Estimates for ideal, clean interfaces

Crystal, Method, Remark, Work of separation [J/m²]
rutile-structured RuO2 (100) covered by CuZn (110), ML-predicted r²SCAN+rVV10, "this method has passed no lab check, and failed one on pairs that react", 1.9
cubic LuPd (100) deposited on tetragonal PtS (101), ML-predicted r²SCAN+rVV10, this method failed a lab check: work of separation, 3.8
orthorhombic Pd7Se4 (010) deposited on tetragonal Hf3Si2 (100), ML-predicted r²SCAN+rVV10, -, 4
orthorhombic Nb3B4 (001) deposited on orthorhombic Ba2ZnAs2 (010), ML-predicted r²SCAN+rVV10, this method failed a lab check: work of separation, 1.9
fcc Pt (111) deposited on monoclinic Pt3Si (110), ML-predicted r²SCAN+rVV10, -, 3.7
P42/mnm ZnF2(101) on P212121 BaSiO3(001), ML-predicted r²SCAN+rVV10, -, 1
orthorhombic Co2Si (100) deposited on monoclinic BiVO4 (010), ML-predicted r²SCAN+rVV10, this method failed a lab check: work of separation, 1.9
monoclinic Pt3Si (10-1) deposited on cubic MgAl2O4 (110), ML-predicted r²SCAN+rVV10, this method failed a lab check: work of separation, 1.6
hexagonal Mo2GaC (0001) deposited on monoclinic Te2O5 (100), ML-predicted r²SCAN+rVV10, this method failed a lab check: work of separation, 3.7
L21 Co2FeAl (110) deposited on rhombohedral NaInSe2 (10-14), ML-predicted r²SCAN+rVV10, this method failed a lab check: work of separation, 1.3
D0a TaNi3 (001) deposited on cubic Si (111), ML-predicted r²SCAN+rVV10, this method failed a lab check: work of separation, 3.8
α-MoB (001) deposited on pyrochlore Gd2Ti2O7 (100), ML-predicted r²SCAN+rVV10, this method failed a lab check: work of separation, 1.4
trigonal Ti6O (10-10) deposited on orthorhombic ZnGeN2 (100), ML-predicted r²SCAN+rVV10, this method failed a lab check: work of separation, 3.8
fcc Ni (100) deposited on orthorhombic In4Se3 (010), ML-predicted r²SCAN+rVV10, this method failed a lab check: work of separation, 1.8
tetragonal TiAl3 (001) deposited on monoclinic Ta2Te3 (20-1), ML-predicted r²SCAN+rVV10, -, 1.1
tetragonal CuGaS2 (101) deposited on orthorhombic AlInN2 (100) [wurtzite (11-20)], ML-predicted r²SCAN+rVV10, -, 1.3